| crystal | space group | method | bulk modulus B_0 [GPa] |
|---|---|---|---|
| Be-In-Ga-Co compound Be₁₂In₂GaCo₃ | P2₁/c | ML-LDA | 142 |
| MgPd₃S₄ (magnesium palladium sulfide) | I4/mmm | ML-r2SCAN | 105 |
| BiLaF₆ (bismuth lanthanum fluoride) | R3̄ | ML-r2SCAN | 19.0 |
| YbNi2Co2C | I4/mmm | ML-r2SCAN | 167 |